Q: What does ML-HSE06 with spin–orbit coupling give for Si0.875Sn0.125/GaAs on Si0.25Ge0.75(001) (remark: this method failed a lab check)?
A: The valence band discontinuity ΔE_v (positive if higher in the first layer) is 0.05 eV.

Q: What does ML-HSE06 with spin–orbit coupling give for Si0.09375Ge0.90625/MgS on ZnS0.1875Se0.8125(001) (remark: this method failed a lab check)?
A: The valence band discontinuity ΔE_v (positive if higher in the first layer) is 2.54 eV.

Task: estimate the ML-HSE06 with spin–orbit coupling result for the GeSn (12.5% Sn)–Si0.875Ge0.09375Sn0.03125 heterointerface, pseudomorphic on Ge(110) (remark: this method failed a lab check).
Answer: valence band discontinuity ΔE_v (positive if higher in the first layer) 0.74 eV

Q: What does ML-HSE06 with spin–orbit coupling give for the AlGaP (50% Al)–AlP heterointerface, pseudomorphic on GaAs(110) (remark: this method failed a lab check)?
A: The valence band discontinuity ΔE_v (positive if higher in the first layer) is 0.30 eV.

Task: estimate the ML-HSE06 with spin–orbit coupling result for GaAs0.5Sb0.5/In0.1875Al0.5Ga0.3125As0.25Sb0.75 on InP(001) (remark: this method failed a lab check).
Answer: valence band discontinuity ΔE_v (positive if higher in the first layer) -0.11 eV

Q: What does ML-HSE06 with spin–orbit coupling give for the In0.5Ga0.5As0.25P0.75–InAlAs (25% In) heterointerface, pseudomorphic on AlAs0.4375P0.5625(110) (remark: this method failed a lab check)?
A: The valence band discontinuity ΔE_v (positive if higher in the first layer) is 0.02 eV.

Task: estimate the ML-HSE06 with spin–orbit coupling result for the CdSSe (56.25% Se)–Al0.8125Ga0.1875As0.125Sb0.875 heterointerface, pseudomorphic on InP(001) (remark: this method failed a lab check).
Answer: valence band discontinuity ΔE_v (positive if higher in the first layer) -1.50 eV

Q: What does ML-HSE06 with spin–orbit coupling give for In0.25Ga0.75P/In0.1875Al0.3125Ga0.5As on GaP(001) (remark: this method failed a lab check)?
A: The valence band discontinuity ΔE_v (positive if higher in the first layer) is -0.49 eV.

Q: What does ML-HSE06 with spin–orbit coupling give for the In0.75Ga0.25As0.6875P0.3125–InAlAs (68.75% In) heterointerface, pseudomorphic on In0.1875Ga0.8125As(001) (remark: this method failed a lab check)?
A: The valence band discontinuity ΔE_v (positive if higher in the first layer) is 0.01 eV.

Task: estimate the ML-HSE06 with spin–orbit coupling result for the GaAsP (62.5% P)–Ge heterointerface, pseudomorphic on GaAs(001) (remark: this method failed a lab check).
Answer: valence band discontinuity ΔE_v (positive if higher in the first layer) -0.73 eV

Task: estimate the ML-HSE06 with spin–orbit coupling result for the CdS–In0.5Al0.1875Ga0.3125As heterointerface, pseudomorphic on InP(001) (remark: this method failed a lab check).
Answer: valence band discontinuity ΔE_v (positive if higher in the first layer) -1.29 eV

Task: estimate the ML-HSE06 with spin–orbit coupling result for the GaN–In0.125Al0.4375Ga0.4375N heterointerface, pseudomorphic on AlN(0001) (remark: this method failed a lab check).
Answer: valence band discontinuity ΔE_v (positive if higher in the first layer) 0.12 eV

Task: estimate the ML-HSE06 with spin–orbit coupling result for the CdSTe (37.5% Te)–MgSeTe (68.75% Te) heterointerface, pseudomorphic on CdTe(001) (remark: this method failed a lab check).
Answer: valence band discontinuity ΔE_v (positive if higher in the first layer) 0.40 eV

Task: estimate the ML-HSE06 with spin–orbit coupling result for InAs0.875Sb0.125/AlAs on InP(001) (remark: this method failed a lab check).
Answer: valence band discontinuity ΔE_v (positive if higher in the first layer) 0.72 eV

Task: estimate the ML-HSE06 with spin–orbit coupling result for Si0.03125Ru0.96875/Zn0.8125Cd0.1875S0.1875Se0.8125 on Ge(001) (remark: this method failed a lab check).
Answer: valence band discontinuity ΔE_v (positive if higher in the first layer) 0.37 eV

Task: estimate the ML-HSE06 with spin–orbit coupling result for AlAs0.0625Sb0.9375/AlAs0.3125Sb0.6875 on InP(001) (remark: this method failed a lab check).
Answer: valence band discontinuity ΔE_v (positive if higher in the first layer) 0.23 eV

Task: estimate the ML-HSE06 with spin–orbit coupling result for the GaAs–In0.375Al0.625As0.1875P0.8125 heterointerface, pseudomorphic on GaAs(001) (remark: this method failed a lab check).
Answer: valence band discontinuity ΔE_v (positive if higher in the first layer) 0.69 eV

Q: What does ML-HSE06 with spin–orbit coupling give for the ZnSSe (81.25% Se)–InAlP (75% In) heterointerface, pseudomorphic on GaAs(001) (remark: this method failed a lab check)?
A: The valence band discontinuity ΔE_v (positive if higher in the first layer) is -0.44 eV.

Q: What does ML-HSE06 with spin–orbit coupling give for the SiGe (93.75% Ge)–SiGe (31.25% Ge) heterointerface, pseudomorphic on Si0.75Ge0.25(001) (remark: this method failed a lab check)?
A: The valence band discontinuity ΔE_v (positive if higher in the first layer) is 0.66 eV.

Task: estimate the ML-HSE06 with spin–orbit coupling result for the Si–AlGaP (12.5% Al) heterointerface, pseudomorphic on GaAs0.75P0.25(001) (remark: this method failed a lab check).
Answer: valence band discontinuity ΔE_v (positive if higher in the first layer) 0.22 eV

Task: estimate the ML-HSE06 with spin–orbit coupling result for the In0.1875Al0.5625Ga0.25P–GaP heterointerface, pseudomorphic on Ge(001) (remark: this method failed a lab check).
Answer: valence band discontinuity ΔE_v (positive if higher in the first layer) -0.41 eV

Task: estimate the ML-HSE06 with spin–orbit coupling result for Al0.125Ga0.875As0.625Sb0.375/Ge on Si0.5Ge0.5(001) (remark: this method failed a lab check).
Answer: valence band discontinuity ΔE_v (positive if higher in the first layer) -0.12 eV

Q: What does ML-HSE06 with spin–orbit coupling give for the AlGaAs (68.75% Al)–InGaAs (12.5% In) heterointerface, pseudomorphic on InP(001) (remark: this method failed a lab check)?
A: The valence band discontinuity ΔE_v (positive if higher in the first layer) is -0.35 eV.

Task: estimate the ML-HSE06 with spin–orbit coupling result for the SiGe (6.25% Ge)–SiGe (37.5% Ge) heterointerface, pseudomorphic on Si(001) (remark: this method failed a lab check).
Answer: valence band discontinuity ΔE_v (positive if higher in the first layer) -0.33 eV

Q: What does ML-HSE06 with spin–orbit coupling give for the InGaAs (87.5% In)–InGaAs (37.5% In) heterointerface, pseudomorphic on InP(110) (remark: this method failed a lab check)?
A: The valence band discontinuity ΔE_v (positive if higher in the first layer) is 0.11 eV.

Q: What does ML-HSE06 with spin–orbit coupling give for Al0.75Ga0.25As/In0.625Al0.375P on GaAs(110) (remark: this method failed a lab check)?
A: The valence band discontinuity ΔE_v (positive if higher in the first layer) is 0.18 eV.

Q: What does ML-HSE06 with spin–orbit coupling give for the GaPSb (68.75% Sb)–SiGe (65.625% Ge) heterointerface, pseudomorphic on Si(110) (remark: this method failed a lab check)?
A: The valence band discontinuity ΔE_v (positive if higher in the first layer) is 0.53 eV.

Q: What does ML-HSE06 with spin–orbit coupling give for In0.25Ga0.75As0.1875Sb0.8125/AlAs on GaSb(001) (remark: this method failed a lab check)?
A: The valence band discontinuity ΔE_v (positive if higher in the first layer) is 0.78 eV.

Q: What does ML-HSE06 with spin–orbit coupling give for the MgSSe (56.25% Se)–ZnSSe (81.25% Se) heterointerface, pseudomorphic on Zn0.625Cd0.375Se(001) (remark: this method failed a lab check)?
A: The valence band discontinuity ΔE_v (positive if higher in the first layer) is -1.10 eV.

Task: estimate the ML-HSE06 with spin–orbit coupling result for the In0.0625Al0.125Ga0.8125As–AlAsSb (43.75% Sb) heterointerface, pseudomorphic on In0.375Al0.625As(001) (remark: this method failed a lab check).
Answer: valence band discontinuity ΔE_v (positive if higher in the first layer) 0.06 eV

Task: estimate the ML-HSE06 with spin–orbit coupling result for In0.25Al0.75P/Ge on GaAs(001) (remark: this method failed a lab check).
Answer: valence band discontinuity ΔE_v (positive if higher in the first layer) -1.43 eV

Q: What does ML-HSE06 with spin–orbit coupling give for the AlGaAs (62.5% Al)–ZnSTe (50% Te) heterointerface, pseudomorphic on GaAs(001) (remark: this method failed a lab check)?
A: The valence band discontinuity ΔE_v (positive if higher in the first layer) is 0.11 eV.